Estimates, from a fitted model

# ML-estimated polycrystalline bulk modulus [GPa]; ML-estimated Young's modulus [GPa]
Sb2Te0.31Se2.69, 35.6 42.3
BrCl5, 6.7 10.6
YMo2Pd10, 184 195
V6B5, 259 495
Sr2Zn3Co4S11, 55 75
Li2BaH4O4, 33.4 52
Ba4Sb6S13, 25.7 37.0
Na3Sb2I9, 13.2 16.9
Cr6IrSiC4, 242 322
Ir2Pb3S6, 59 66
Mg0.49Fe0.483Ti0.0265Ge0.0005O, 157 190
GdP4, 67 93
Mg3As0.18S0.82, 52 64
Mg2Zr4O, 103 133
Ag2CrS4, 29.0 31.1
KLa2RuSe6, 43.4 50
NiAs3, 109 141
NaSb12Pd4, 75 71
Li3Sc3Cr12Cu2O26, 166 176
CuNi1.88Ru0.12P2O8, 102 138
Sr(BH4)2, 24.8 30.8
LuBiIr, 122 125
TiSiO4, 173 241
Gd4Mn6TaI2Cl21, 25.4 28.6
AsF3, 9.1 16.8
Cu(ClO3)2 (P21, No. 4), 18.8 29.6
VBi(TiO4)2, 115 138
FeH3, 107 220
ScP13, 36.7 71
Eu2MnFeO6, 167 180
MnCsF5, 15.3 21.2
TiCoPd, 179 173